# ML estimates for materials that may not exist (not calculations)

SeIrAgB4 (P4/mmm); ML-r2SCAN meta-GGA; R at the reflectance dip: 33.1 %
Ba3AuIn3Ge2 (P-62m); ML-r2SCAN meta-GGA; R at the reflectance dip: 51.1 %
Mg2TaVNi12 (Cm); ML-r2SCAN meta-GGA; R at the reflectance dip: 59.6 %
Zn3Pt2CuIn3 (P-62m); ML-r2SCAN meta-GGA; R at the reflectance dip: 58.6 %
YHf2Zr3N6 (C2/m); ML-r2SCAN meta-GGA; R at the reflectance dip: 22.3 %
V5Zr4Pd (P4/mmm); ML-r2SCAN meta-GGA; R at the reflectance dip: 50.0 %
TiHfNP (P-6m2); ML-r2SCAN meta-GGA; R at the reflectance dip: 44.4 %
ZrFe3Ni5As3Se (P63/mmc); ML-r2SCAN meta-GGA; R at the reflectance dip: 44.6 %
Au2Ga2In (P63/mmc); ML-r2SCAN meta-GGA; R at the reflectance dip: 65.3 %
PdZn2 (Fm-3m); ML-r2SCAN meta-GGA; R at the reflectance dip: 38.8 %
MgMnPd6 (I4mm); ML-r2SCAN meta-GGA; R at the reflectance dip: 56.2 %
LaYFe4Si4 (I4/mmm); ML-r2SCAN meta-GGA; R at the reflectance dip: 40.4 %
NiZnAl2 (I4/mmm); ML-r2SCAN meta-GGA; R at the reflectance dip: 59.7 %
Sr6Au5Sc (Immm); ML-r2SCAN meta-GGA; R at the reflectance dip: 28.9 %
Ge2NiPt (P4/mmm); ML-r2SCAN meta-GGA; R at the reflectance dip: 53.1 %
Ti2Ta6V (P63mc); ML-r2SCAN meta-GGA; R at the reflectance dip: 47.2 %
ScFe3Ru4 (R-3m); ML-r2SCAN meta-GGA; R at the reflectance dip: 60.0 %
Ta3CS3 (P21/m); ML-r2SCAN meta-GGA; R at the reflectance dip: 37.7 %
BaLaO2 (P-3m1); ML-r2SCAN meta-GGA; R at the reflectance dip: 5.1 %
Ba2MgAg2Al3 (Cm); ML-r2SCAN meta-GGA; R at the reflectance dip: 46.8 %
TiTaPdCu (P3); ML-r2SCAN meta-GGA; R at the reflectance dip: 51.0 %
MnCoPtLi (I-4m2); ML-r2SCAN meta-GGA; R at the reflectance dip: 52.0 %
HoCoGe2 (Cmcm); ML-r2SCAN meta-GGA; R at the reflectance dip: 38.4 %
Hf2Ir3Si2 (C2/m); ML-r2SCAN meta-GGA; R at the reflectance dip: 43.5 %
YAg7Sn2P2 (I-4m2); ML-r2SCAN meta-GGA; R at the reflectance dip: 46.9 %
Hf5Mn3Co9CuRu4 (P4/mmm); ML-r2SCAN meta-GGA; R at the reflectance dip: 51.0 %
Al3PtAg2In3 (P-62m); ML-r2SCAN meta-GGA; R at the reflectance dip: 68.1 %
LaC2SnAs (P4/nmm); ML-r2SCAN meta-GGA; R at the reflectance dip: 34.6 %
ThSrZr (C2/m); ML-r2SCAN+rVV10; R at the reflectance dip: 57.5 %
Zr3Ag2Zn2 (I4/mmm); ML-r2SCAN meta-GGA; R at the reflectance dip: 52.2 %
ZrZnGe2Pd11 (C2/m); ML-r2SCAN+rVV10; R at the reflectance dip: 55.1 %
Hf5Ti5In2Ag5Pd3 (I-4); ML-r2SCAN meta-GGA; R at the reflectance dip: 44.4 %